Estimated by a model fitted to DFT

1. monoclinic HfO2, interstitial Li as a nearest neighbour of substitutional Li on the Hf site: ML-predicted HSE06 binding energy of the +2 complex 0.49 eV
2. SiC, Mn on Si moving with a neighbouring V_Si carrying total charge +2, 3C: surrogate r2SCAN rate-limiting migration barrier 5.69 eV
3. low quartz (SiO2), boron substituting for silicon paired with interstitial oxygen: estimated HSE06 (remark: shallow levels aren't counted) +1/0 charge-state transition energy above the VBM 1.23 eV
4. wurtzite AlN, one As atom in place of a host N atom with substitutional Ta on the Al site as its nearest neighbour: surrogate HSE06 (remark: shallow levels aren't counted) +2/+1 thermodynamic level (from VBM) 3.43 eV
5. sapphire (Al2O3), interstitial O and the Te-on-O substitution on neighbouring sites: ML-HSE06 binding energy at E_F = mid-gap 1.06 eV